Surrogate-model predictions

Calculations on calcium molybdate (001) (I4₁/a) on top of zinc germanium phosphide (100) (I4̄2d) with ML-estimated r2SCAN+rVV10 yield a work of separation of 0.61 J m-2.
Calculations on platinum digermanide (110) (Pnnm) on top of LaGa₂ (101̄1) (P6/mmm) with ML-estimated r2SCAN+rVV10 yield a work of separation of 1.76 J m-2.